Machine-learning estimates for known or invented materials

Calculations on the Ru(0001)/1L-WSSe (S side down) contact with ML-r2SCAN+rVV10 with HSE06 band edges (remark: this method failed a lab check) yield an electron injection barrier of 0.66 eV.